Estimates, from a fitted model

For each compound: ML-estimated Young modulus [gigapascals]; ML-estimated melting point T_m [K]
Cu0.11Ni0.89 is 211, 1590
Al0.8Pt3.2 is 219, 1728
NiCdInSe3 is 48.4, 1116
Er0.667Yb0.667Lu0.667Sn0.25Si1.75O7 is 194, 2159
SnSc2Te is 90, 1891
Ti2V8NCl9 is 71, 1183
Co2B0.95Ga0.05 is 271, 1527
cubic Ca0.75Ba0.25Cu3Ti4O12 (Im-3) is 263, 1810
GeB3 is 281, 1593
Ta0.08V0.92C is 461, 2949
Zr0.59La0.41O1.926 is 213, 2537
Mg0.95Cd0.05MnGe is 102, 1225
FeAgO is 117, 1369
Cu2Ga0.11Ge0.89Se3 is 56, 995
Ni3.04Al0.8096Ga0.0704Ta0.08 is 217, 1523
Y3N2Zn2B6 is 248, 1971